Surrogate-model predictions

ML-r2SCAN+rVV10 run on C15 ScNi2(100)/hexagonal WS2(0001) interface (remark: this method failed a lab check: work of separation) finished: work of separation = 1.45 J/m²
ML-r2SCAN+rVV10 run on orthorhombic ZrPtGe(100)/orthorhombic Ag3Sn(001) interface finished: work of separation = 2.71 J/m²
ML-r2SCAN+rVV10 run on cubic ThN(100)/hexagonal Ti3Se4(10-10) interface finished: work of separation = 1.62 J/m²
ML-r2SCAN+rVV10 run on cubic BaO(100)/orthorhombic BaMgF4(010) interface finished: work of separation = 0.42 J/m²
ML-r2SCAN+rVV10 run on orthorhombic ScAlN2(010) [wurtzite (10-10)]/cubic KBr(100) interface finished: work of separation = 0.58 J/m²
ML-r2SCAN+rVV10 run on tetragonal Mo3B2(100)/rhombohedral CdCN2(01-12) interface (remark: this method failed a lab check: work of separation) finished: work of separation = 1.64 J/m²
ML-r2SCAN+rVV10 run on β-Mg2V2O7(010)/tetragonal RbAlF4(001) interface finished: work of separation = 0.15 J/m²
ML-r2SCAN+rVV10 run on cubic TaN(100)/tetragonal CoPt(001) interface finished: work of separation = 3.82 J/m²
ML-r2SCAN+rVV10 run on orthorhombic BiInO3(100)/rhombohedral Ba3As2O8(01-12) interface finished: work of separation = 0.78 J/m²
ML-r2SCAN+rVV10 run on hexagonal Hf(10-10)/orthorhombic IrGe(001) interface finished: work of separation = 4.28 J/m²
ML-r2SCAN+rVV10 run on P63/mmc Ti2AlN(10-10) on R-3m PtTe(0001) finished: work of separation = 1.09 J/m²
ML-r2SCAN+rVV10 run on cubic Yb(110)/rock-salt NaI(110) interface (remark: this method failed a lab check: work of separation) finished: work of separation = 0.45 J/m²
ML-r2SCAN+rVV10 run on cubic YIr2(100)/TaN(10-11) (P-6m2) interface finished: work of separation = 4.01 J/m²
ML-r2SCAN+rVV10 run on hexagonal Re(0001)/orthorhombic CaTi2O4(001) interface finished: work of separation = 2.49 J/m²
ML-r2SCAN+rVV10 run on Pm-3m LaZn(100) on Cmcm Sr3Sn2O7(100) (remark: this method failed a lab check: work of separation) finished: work of separation = 1.31 J/m²
ML-r2SCAN+rVV10 run on fcc Cu(110)/orthorhombic Zn2SnO4(100) [spinel (110)] interface (remark: this method failed a lab check: work of separation) finished: work of separation = 1.8 J/m²
ML-r2SCAN+rVV10 run on tetragonal SrGa4(112)/rock-salt TbTe(100) interface finished: work of separation = 1.07 J/m²
ML-r2SCAN+rVV10 run on cubic Mo3Si(100)/orthorhombic Sr2Si(100) interface (remark: this method failed a lab check: work of separation) finished: work of separation = 1.94 J/m²
ML-r2SCAN+rVV10 run on P4/mmm PdHg(101) on Pm-3n Mo3Ge(100) finished: work of separation = 2.78 J/m²
ML-r2SCAN+rVV10 run on orthorhombic Pd3B(001)/monoclinic YTaO4(001) interface (remark: this method failed a lab check: work of separation) finished: work of separation = 1.05 J/m²
ML-r2SCAN+rVV10 run on bcc Mo(111)/cubic YH2(111) interface finished: work of separation = 2.34 J/m²
ML-r2SCAN+rVV10 run on hexagonal Ru(0001)/cubic RbI(110) interface (remark: this method failed a lab check: work of separation) finished: work of separation = 0.62 J/m²
ML-r2SCAN+rVV10 run on hexagonal Hf2S(0001)/orthorhombic CrB(010) interface finished: work of separation = 5.37 J/m²
ML-r2SCAN+rVV10 run on Cmc21 Ag2GeS3(100) on P63/mmc MoTe2(0001) finished: work of separation = 0.33 J/m²
ML-r2SCAN+rVV10 run on MAX-phase V2GaC(0001)/hexagonal AlB2(0001) interface finished: work of separation = 6.37 J/m²
ML-r2SCAN+rVV10 run on orthorhombic Zr2Se(010)/trigonal CaO2H2(0001) interface (remark: this method failed a lab check: work of separation) finished: work of separation = 0.85 J/m²
ML-r2SCAN+rVV10 run on tetragonal Cr5B3(112)/trigonal Ag2F(01-11) interface finished: work of separation = 3.01 J/m²
ML-r2SCAN+rVV10 run on hexagonal AlB2(0001)/rhombohedral CaSnF6(11-20) interface (remark: this method failed a lab check: work of separation) finished: work of separation = 1.62 J/m²
ML-r2SCAN+rVV10 run on orthorhombic ScGe(111)/orthorhombic Sr2PdO3(001) interface (remark: this method failed a lab check: work of separation) finished: work of separation = 0.88 J/m²
ML-r2SCAN+rVV10 run on tetragonal TiAl3(112)/hexagonal BaAgSb(0001) interface (remark: this method failed a lab check: work of separation) finished: work of separation = 0.64 J/m²
ML-r2SCAN+rVV10 run on R-3m Sb(0001) on Pbam Bi2Al4O9(010) (remark: this method failed a lab check: work of separation) finished: work of separation = 0.18 J/m²
ML-r2SCAN+rVV10 run on hexagonal MoN(11-20)/α-BiNbO4(010) interface (remark: this method failed a lab check: work of separation) finished: work of separation = 1.86 J/m²